Wherever a method is named below, the value is a machine-learned estimate of what it would give, not a calculation or measurement. Some random noise has been added.

The predicted pair dissociation energy (energy needed to split the neutral pair into isolated neutral defects) for the Cl_i defect with substitutional Cr on the Ge site as its nearest neighbour in germanium, using ML-predicted HSE06, is about 1.1 eV.
Checked the ML-predicted HSE06 binding energy (separated minus paired, all defects neutral) for a defect pair in cubic BN with a single F atom replacing N next to the Pd_i defect and got 4.2 eV.
For a system consisting of one P atom in place of a host Si atom placed at the NbSi2 (CrSi2 type)-on-SiGe(001) interface (remark: an idealized interface), the ML-predicted r2SCAN segregation energy per atom (most stable interface position minus a position inside the semiconductor) is about -1.16 eV.
ML-predicted HSE06 pairing energy (isolated neutral defects minus neutral pair, positive if bound) for a pair of adjacent defects in BN (P63/mmc) comprising P on the N sublattice and an extra S atom between lattice sites: 2.9 eV.
ML-predicted r2SCAN predicts the segregation energy for Be on the Si sublattice placed at the amorphous Ga0.7La0.3O1.5-on-Si(001) interface (remark: an idealized interface; a learned potential made the glass) to be -1.3 eV.
Estimated binding energy (energy released when two neutral defects form a neutral pair) for the Ti-on-N substitution immediately neighbouring substitutional Cl on the O site in orthorhombic Si2N2O (ML-predicted HSE06): about 4.49 eV.
Estimated segregation energy (negative when the best interface site is more stable than a site inside the semiconductor) for an interstitial Pd atom at the interface that Ge(001) forms with amorphous TiO2 (remark: an idealized interface; a learned potential made the glass) (ML-predicted r2SCAN): -0.8 eV.
Applied to the Cr/SiGe(110) interface with Te on a host lattice site (remark: an idealized interface), ML-predicted r2SCAN gives the segregation energy as -1.8 eV.
Based on ML-predicted HSE06, the interstitial-to-cluster binding energy for the Au_i defect trapped by a vacancy decorated with one Sb on adjacent substitutional sites in Ge (Fd-3m) (remark: all defects neutral) is estimated at 4.4 eV.
For a monovacancy with two Mg and one Si substituted in its first shell in germanium, ML-predicted HSE06 gives the total association energy (energy released when the vacancy and all dopants come together, all species neutral) as 3.2 eV.
